Machine-learning estimates, not calculations

ML-estimated r2SCAN+rVV10 predicts that LiF(100) [Fm-3m] covered by CsF(100) [Fm-3m] has a work of separation of 0.28 J/m².
ML-estimated r2SCAN+rVV10 gives Ag(110) [Fm-3m] covered by Mg(10-10) [P63/mmc] a work of separation of 1.78 J/m².
ML-estimated r2SCAN+rVV10 gives Fm-3m Rh(100) on P21/c LaTaO4(100) (remark: this method failed a lab check: work of separation) a work of separation of 1.39 J/m².
ML-estimated r2SCAN+rVV10 predicts that CuAl(001) [C2/m] covered by Co2AlSi2(01-11) [P-3m1] has a work of separation of 3.38 J/m².
ML-estimated r2SCAN+rVV10 gives Fm-3m Ir(111) on Fm-3m TbAs(100) a work of separation of 2.96 J/m².
ML-estimated r2SCAN+rVV10 gives P4/mmm FeNi(101) on P-4m2 CdZnTe2(100) [zincblende (110)] (remark: this method failed a lab check: work of separation) a work of separation of 1.47 J/m².
ML-estimated r2SCAN+rVV10 predicts that I4/mcm Co2B(211) on P4/nmm ZrSiSe(001) has a work of separation of 1.22 J/m².
ML-estimated r2SCAN+rVV10 predicts that ScSe(100) [Fm-3m] covered by CoSn2(110) [I4/mcm] has a work of separation of 1.22 J/m².
ML-estimated r2SCAN+rVV10 gives CoGa(110) [Pm-3m] covered by MgAu(110) [Pm-3m] a work of separation of 2.41 J/m².
ML-estimated r2SCAN+rVV10 predicts that a Zr(0001) coating on baddeleyite-type HfO2(001) (remark: this method failed a lab check: a work of adhesion's change between two substrates) has a work of separation of 2.61 J/m².
ML-estimated r2SCAN+rVV10 gives Pd(110) [Fm-3m] covered by Mo3Si(110) [Pm-3n] a work of separation of 5.49 J/m².
ML-estimated r2SCAN+rVV10 predicts that Bi2Sn2O7(110) [Fd-3m] covered by Cu2GeSe3(010) [Cc] has a work of separation of 0.75 J/m².
ML-estimated r2SCAN+rVV10 gives CdS(110) [F-43m] covered by Ga2O3(100) [C2/m] a work of separation of 0.53 J/m².
ML-estimated r2SCAN+rVV10 gives Re(10-11) [P63/mmc] covered by Hf5Te4(100) [I4/m] a work of separation of 2.54 J/m².
ML-estimated r2SCAN+rVV10 predicts that LaRu2(100) [Fd-3m] covered by Ru2Si(010) [Pnma] has a work of separation of 3.78 J/m².
ML-estimated r2SCAN+rVV10 predicts that La(111) on MgGa2O4(001) (spinel structure) (remark: this method failed a lab check: a work of adhesion's change between two substrates) has a work of separation of 1.31 J/m².
ML-estimated r2SCAN+rVV10 gives ZrS2(0001) [P-3m1] covered by CuS(0001) [P63/mmc] (remark: this method failed a lab check: work of separation) a work of separation of 1.13 J/m².
ML-estimated r2SCAN+rVV10 predicts that NbP(001) [I41md] covered by FeRh(110) [Pm-3m] has a work of separation of 4 J/m².
ML-estimated r2SCAN+rVV10 predicts that a Cu(111) coating on Ni2Si(100) (remark: this method has passed no lab check, and failed one on pairs that react) has a work of separation of 3.12 J/m².
ML-estimated r2SCAN+rVV10 gives Ta2O5(100) [C2/c] covered by La10Si8O3(10-10) [P6/mmm] (remark: this method failed a lab check: work of separation) a work of separation of 1.62 J/m².
ML-estimated r2SCAN+rVV10 gives Fm-3m BaF2(111) on F-43m BN(111)A a work of separation of 0.94 J/m².
ML-estimated r2SCAN+rVV10 gives Mo3Al2C(100) [P4132] covered by SrHg(111) [Pm-3m] a work of separation of 2.23 J/m².
ML-estimated r2SCAN+rVV10 gives Ag2O3(010) [Fdd2] covered by HfC(100) [Fm-3m] (remark: this method failed a lab check: work of separation) a work of separation of 5.52 J/m².
ML-estimated r2SCAN+rVV10 predicts that B6P(0001) [R-3m] covered by V2GaC(0001) [P63/mmc] (remark: this method failed a lab check: work of separation) has a work of separation of 5.4 J/m².
ML-estimated r2SCAN+rVV10 gives P4/mmm TiAlN2(001) [rock salt (100)] on P42/mnm TiO2(100) (remark: this method failed a lab check: work of separation) a work of separation of 2.38 J/m².
ML-estimated r2SCAN+rVV10 predicts that I-42m V3S(110) on P4/mmm NbRu(101) has a work of separation of 3.88 J/m².
ML-estimated r2SCAN+rVV10 predicts that NdSe(100) [Fm-3m] covered by Pb(111) [Fm-3m] has a work of separation of 0.91 J/m².
ML-estimated r2SCAN+rVV10 gives Sr2NI(0001) [R-3m] covered by YCu5(10-10) [P6/mmm] (remark: this method failed a lab check: work of separation) a work of separation of 0.56 J/m².
ML-estimated r2SCAN+rVV10 gives Ca4Al6O13(100) [I-43m] covered by MnO(100) [Fm-3m] a work of separation of 1.32 J/m².
ML-estimated r2SCAN+rVV10 predicts that a Cd(0001) coating on ZnF2(100) (remark: this method has passed no lab check, and failed one on pairs that react) has a work of separation of 0.41 J/m².
ML-estimated r2SCAN+rVV10 predicts that Sc2O3(110) [Ia-3] covered by V3Sb(110) [Pm-3n] (remark: this method failed a lab check: work of separation) has a work of separation of 2.51 J/m².
ML-estimated r2SCAN+rVV10 gives Nb3Au(100) [Pm-3n] covered by VIr3(100) [Pm-3m] a work of separation of 5.73 J/m².